Pm-3m HoMg(100) on P63/m Ba4Ta2O9(0001) was studied in ML-r2SCAN+rVV10 with HSE06 band edges (remark: this method failed a lab check; 4f levels left out), where its electron barrier equals 0.8 eV.

A (112)-oriented surface of YAl2Pd2 in P4/nmm, tetragonal was studied in ML-r2SCAN, where its surface energy equals 1.3 J/m².

Within ML-DD-r2SCANH with spin-orbit coupling, ordered ZnTe0.5Se0.5 in P3m1, trigonal is found to have an estimated band gap of 1.6 eV.

Within ML-r2SCAN, Ba2SnGe2 in Cmmm, orthorhombic is found to have a shear modulus of 22 GPa.

In5Co3Sn2Rh2O16 in P1, triclinic was studied in ML-r2SCAN, where its mean lattice thermal conductivity with one isotope of each element at 300 K by the Boltzmann equation in r2SCAN equals 6 W/(m K).

non-crystalline SiMgBON (30 at.% Si, 6.9 at.% Mg, 3.7 at.% B, 33.3 at.% O and 26.1 at.% N) was studied in ML-r2SCAN+rVV10 (remark: a learned potential made the glass), where its density equals 2.7 g/cm³.

Within ML-r2SCAN, a neutral missing Hg atom in Y2Hg3 in Cmce, orthorhombic (mercury-rich environment) is found to have a formation energy of 1.2 eV.

non-crystalline magnesium silicon aluminum oxide (Mg0.57Si0.37Al0.06O1.4) was studied in ML-r2SCAN (remark: a learned potential made the glass), where its formation energy equals -2.9 eV/atom.

Within ML-r2SCAN+rVV10, a (101)-oriented surface of Ba3Ga2Sb4 in C2/c, monoclinic (from the bulk band edges) is found to have an ionization energy of 3.5 eV.

A single strontium impurity atom in Ti in P63/mmc, hexagonal was studied in ML-r2SCAN, where its heat of solution from its element equals 3.3 eV.

A (100)-oriented surface of Rb3AuY4 in Pmmn, orthorhombic was studied in ML-r2SCAN, where its surface energy equals 0.3 J/m².

Within ML-r2SCAN+rVV10, Al2GaBi3F18 in P21, monoclinic (remark: without LO-TO splitting) is found to have a highest zone-center phonon of 703 cm⁻¹.

C34H28O2 in P-1, triclinic was studied in ML-HSE06, where its electronic permittivity equals 3.1.

amorphous Fe72Ti28 oxide was studied in ML-r2SCAN+rVV10 (remark: a learned potential made the glass), where its density equals 4.8 g/cm³.

Within ML-r2SCAN+rVV10, Fm-3m Pd(111) on Fm-3m MgO(100) (remark: this method failed a lab check) is found to have a work of separation of 1.0 J/m².

Within ML-r2SCAN+rVV10, amorphous As44Zr38Al18 oxide (remark: a learned potential made the glass) is found to have a density of 4.5 g/cm³.

Within ML-r2SCAN+rVV10, Rb3SnTe6 in Pbca, orthorhombic is found to have an electron effective mass of 1.0 electron masses.

Nb6Ge5Sb4O30 in P-6c2, hexagonal was studied in ML-r2SCAN+U, where its bulk modulus equals 74 GPa.

Within ML-r2SCAN+rVV10, amorphous In43Fe28Nb15Al14 oxide (remark: a learned potential made the glass) is found to have a formation energy of -2.3 eV/atom.

Within ML-r2SCAN+rVV10, a (110)-oriented surface of RaLiH17C20N4 in P213, cubic is found to have an ionization energy of 5.9 eV.

F at the S position in BaS3 in P-421m, tetragonal was studied in ML-HSE06 (remark: further charges may be stable), where its transition level above valence band (0/-1) equals 0.8 eV.

Fe2P-structured Pd2Si(0001) covered by Pd(001) was studied in ML-r2SCAN+rVV10 (remark: this method failed a lab check), where its work of separation equals 3.5 J/m².

Within ML-r2SCAN+rVV10 with HSE06 band edges, HoAs(100) [Fm-3m] on InTaO4(110) [P2/c] (remark: this method failed a lab check; 4f levels left out) is found to have an electron barrier of 1.4 eV.

Tb2Cr2SiGeB13 in P-1 was studied in ML-r2SCAN, where its shear modulus equals 158 GPa.